Learned estimates of DFT results for known or invented materials (not calculations)

- FeGeS3 (space group C2/m): ML-r2SCAN+rVV10 and r2SCAN E_b (electron polaron) 30 meV
- Na3VOSe3 (space group #36): ML-r2SCAN meta-GGA E_b (electron polaron) 125 meV